Surrogate-model predictions

According to ML-estimated r²SCAN+rVV10, the Pm3̄m MgPd(111)/Pm3̄m ScRh₃(100) interface has a work of separation of 3.3 J/m².
At the ML-estimated r²SCAN+rVV10 level, the Pa3̄ copper disulfide (110)/Fm3̄m platinum(100) interface shows a work of separation of 2.54 J/m².
At the ML-estimated r²SCAN+rVV10 level, the I4/mmm zirconium trialuminide (101)/Pnma thorium diselenide (001) interface (remark: this method failed a lab check: work of separation) shows a work of separation of 1.44 J/m².
At the ML-estimated r²SCAN+rVV10 level, Cmcm La3TaO7(001) on F-43m AlP(110) shows a work of separation of 1.85 J/m².
At the ML-estimated r²SCAN+rVV10 level, Pmn21 Cu2ZnSiS4(110) on R-3m KErS2(10-11) shows a work of separation of 0.53 J/m².
At the ML-estimated r²SCAN+rVV10 level, the C2/m Hf₂Te(100)/P3₁21 germanium dioxide (101̄0) interface (remark: this method failed a lab check: work of separation) shows a work of separation of 2.8 J/m².
According to ML-estimated r²SCAN+rVV10, platinum(111)/MnP-type platinum silicide (111) (remark: this method has passed no lab check, and failed one on pairs that react) has a work of separation of 3.65 J/m².
According to ML-estimated r²SCAN+rVV10, the P6/mmm NbAu₂(101̄0)/Fm3̄m calcium oxide (100) interface (remark: this method failed a lab check: work of separation) has a work of separation of 1.37 J/m².
At the ML-estimated r²SCAN+rVV10 level, I41md NbP(101) on Cmcm CaTi2O4(001) shows a work of separation of 2.12 J/m².
At the ML-estimated r²SCAN+rVV10 level, the R3̄m copper indium oxide (011̄2)/P6₃/m silicon nitride (112̄0) interface shows a work of separation of 1.52 J/m².
According to ML-estimated r²SCAN+rVV10, P63/mmc WB2(0001) on Fd-3m Fe3O4(111) has a work of separation of 3.6 J/m².
At the ML-estimated r²SCAN+rVV10 level, lithium(110)/YB-terminated aluminium diboride-type yttrium diboride (112̄1) (remark: this method has passed no lab check, and failed one on pairs that react) shows a work of separation of 1.76 J/m².
At the ML-estimated r²SCAN+rVV10 level, the P2₁/m niobium triselenide (001)/Pm3̄m lanthanum tristannide (100) interface shows a work of separation of 1.45 J/m².
At the ML-estimated r²SCAN+rVV10 level, the C2/m CuAl(101̄)/P4₂/n Hf₃Ge(100) interface shows a work of separation of 3.53 J/m².
According to ML-estimated r²SCAN+rVV10, AgMg(110)/MoSi-terminated A15-type trimolybdenum silicide (001) (remark: this method has passed no lab check, and failed one on pairs that react) has a work of separation of 2.51 J/m².
According to ML-estimated r²SCAN+rVV10, the P6/mmm YCu₅(0001)/P4₂/mnm CoGa₃(111) interface has a work of separation of 2.75 J/m².